Properties predicted by machine learning for known or invented materials.

ML-GW (G₀W₀@r2SCAN) gives GaGeO3 [R-3] an estimated band-gap energy of 4.66 eV.
ML-DFT (r2SCAN) gives Sr3MoO6 [C2/m] (remark: without LO-TO splitting) an ω_max(Γ) of 774 cm⁻¹.
ML-DFT (r2SCAN) gives Ti7Fe7Si3Ni7N7 [R3] a formation energy of -0.82 eV atom⁻¹.
ML-DFT (r2SCAN) predicts that Sc2CaS4 [P1] has a total (electronic + ionic) dielectric constant of 19.2.